The following values are all machine-learning estimates of the named functional's results, rather than calculations or measurements. Some random noise has been added.

Note that the ML-predicted HSE06 hybrid DFT binding energy (positive if they attract) (between neutral defects) for N on Ge's site next to interstitial Fe in zinc-blende SiGe (F-43m, an ordered alloy) is about 2.2 eV.
For reference, the ML-predicted HSE06 hybrid DFT complex binding energy (sum of the two neutral formation energies minus that of the neutral pair) for a complex of an extra cobalt atom on the monolayer and the Se monovacancy at nearest-neighbour separation in MoSe2 monolayer is about 2.4 eV.
In ML-predicted r2SCAN meta-GGA, the segregation energy (best interface site versus semiconductor bulk, negative values favour pile-up) associated with boron on a host lattice site at the junction of GdSi2 (ThSi2 type) and Si(110) (remark: an idealized interface) is about -0.8 eV.
When the Zr0.8Sc0.2O1.9/Ge(001) interface with substitutional bismuth (remark: an idealized interface; a learned potential made the glass) is treated with ML-predicted r2SCAN meta-GGA, the segregation energy (dopant energy at the best interface site minus that inside the semiconductor) is -0.39 eV.
Note on the ZrGe/Ge(110) heterointerface hosting substitutional phosphorus (remark: an idealized interface): dopant segregation energy (positive if the dopant prefers the semiconductor interior to every interface site) with ML-predicted r2SCAN meta-GGA is -1.73 eV.
Next is NiAl(110)/N-terminated ε-TaN-structured TaN(11-21) with a sheet density of 8.6e14 boron atoms per cm² between film and substrate (remark: this method has passed no lab check, and failed one on pairs that react), where ML-predicted r2SCAN+rVV10 puts the interfacial work of separation at 3.7 J/m².
For a Ta–O defect pair (Ta_i–O_S) in molybdenite (MoS2) (No. 194), the ML-predicted HSE06 hybrid DFT binding energy (neutral pair from neutral constituents, energy cost of separating the pair) is about 1.6 eV.
For CoSi2(110) covered first with boron impurities at 7.5e14 cm⁻² and then with Sb(0001) (remark: not checked against measurements), the ML-predicted r2SCAN meta-GGA relaxed work of separation (impurity left on the energetically preferred surface) is 0.55 J/m².
Method: ML-predicted r2SCAN meta-GGA; property: segregation energy (final minus initial energy as the dopant leaves the semiconductor interior for the best interface site); structure: an interstitial nickel atom sitting between the Ta3Sn (relaxed from COD 4123983) film and the Si(110) surface (remark: an idealized interface); value: -1.9 eV.
Checked the ML-predicted r2SCAN+rVV10 interfacial work of separation for CaZrO3(001) covered first with a sheet density of 8.7e14 chlorine atoms per cm² and then with W(110) (remark: this method failed a lab check: a work of adhesion's change between two substrates) and got 0.18 J/m².
System: a film of Sn(100) on LaOBr(001) with 12.6 atoms of boron per square nanometre at the interface (remark: not checked against measurements); functional: ML-predicted r2SCAN meta-GGA; relaxed adhesion energy (work per area to split the interface, minimized over which surface keeps the impurity): 0.1 J/m².
Going by ML-predicted r2SCAN meta-GGA, the segregation energy (final minus initial energy as the dopant leaves the semiconductor interior for the best interface site) for gallium occupying one Ge site at the interface that Ge(111) forms with Mo3Si (remark: an idealized interface) should be -0.67 eV.
For one aluminum atom in an interstitial position at an interface site in the Hf3Si2 (U3Si2 type)/Si(111) stack (remark: an idealized interface), we find the ML-predicted r2SCAN meta-GGA best-site segregation energy to be -2.8 eV.
The pairing energy for neutral defects (positive = bound) obtained with ML-predicted HSE06 hybrid DFT for vanadium on the Ga site adjacent to Au on the Ga site in GaP is 2.3 eV.
